Output of a DFT surrogate (not first-principles results).

* monoclinic La3SbSe3 (space group C2/m), at 300 K: ML-DFT (r2SCAN) median phonon mean free path for heat conduction 20.0 nm
* orthorhombic SbAsS3 (space group Pnma), at 300 K: ML-r²SCAN+rVV10 median phonon mean free path for heat conduction 11.6 nm
* monoclinic Ca6Se5S (space group C2/m), at 300 K: ML-r²SCAN+rVV10 median phonon mean free path for heat conduction 53 nm
* monoclinic Sr6Se5Te (space group C2/m), at 300 K: ML-r²SCAN+rVV10 median phonon mean free path for heat conduction 35.2 nm
* hexagonal GaF3 (space group P63/m), at 300 K: ML-DFT (r2SCAN) median phonon mean free path for heat conduction 23.6 nm
* orthorhombic SrNi2O5 (space group Pmmn), at 300 K: ML-r²SCAN+U median phonon mean free path for heat conduction 27.6 nm
* trigonal Ga3Sr3Ge2SbO14 (space group P321), at 300 K: ML-DFT (r2SCAN) median phonon mean free path for heat conduction 9.6 nm
* orthorhombic CaCd3S4 (space group Cmmm), at 300 K: ML-r²SCAN+rVV10 median phonon mean free path for heat conduction 31.6 nm
* monoclinic ZnSrB2O5 (space group C2), at 300 K: ML-DFT (r2SCAN) median phonon mean free path for heat conduction 22.2 nm
* monoclinic BiMoSr2O6 (space group P21/c), at 300 K: ML-DFT (r2SCAN) median phonon mean free path for heat conduction 7.5 nm
* orthorhombic Gd5Sc3O12 (space group I212121), at 300 K: ML-DFT (r2SCAN) median phonon mean free path for heat conduction 123 nm
* cubic Ge7C (space group P-43m), at 300 K: ML-DFT (r2SCAN) median phonon mean free path for heat conduction 231 nm
* ZnVO3 (space group P-42m), at 300 K: ML-r²SCAN+U median phonon mean free path for heat conduction 48 nm
* MgScNiO4 (space group Pccn), at 300 K: ML-r²SCAN+U median phonon mean free path for heat conduction 62 nm
* monoclinic In2K2S7 (space group C2/c), at 300 K: ML-DFT (r2SCAN) median phonon mean free path for heat conduction 18.1 nm
* rhombohedral BiAg2LaS4 (space group R3m), at 300 K: ML-DFT (r2SCAN) median phonon mean free path for heat conduction 4.3 nm
* ZnSnSbP (space group Cc), at 300 K: ML-r²SCAN+rVV10 median phonon mean free path for heat conduction 234 nm
* Y2Ta4NbHg3O18 (space group P21/c), at 300 K: ML-DFT (r2SCAN) median phonon mean free path for heat conduction 7.9 nm
* trigonal Ca2SrTe3 (space group P-3m1), at 300 K: ML-r²SCAN+rVV10 median phonon mean free path for heat conduction 31.8 nm
* cubic SrDy2S4 (space group Fd-3m), at 300 K: ML-r²SCAN+rVV10 median phonon mean free path for heat conduction 71 nm
* Sr3PbS5 (space group I4/mcm), at 300 K: ML-r²SCAN+rVV10 median phonon mean free path for heat conduction 6.8 nm
* tetragonal TiBa13Se3N8 (space group P4/nmm), at 300 K: ML-DFT (r2SCAN) median phonon mean free path for heat conduction 6.2 nm
* monoclinic Au3TaMg2O9 (space group C2), at 300 K: ML-DFT (r2SCAN) median phonon mean free path for heat conduction 65 nm
* monoclinic ZnCaBaAs2 (space group Cm), at 300 K: ML-r²SCAN+rVV10 median phonon mean free path for heat conduction 23.8 nm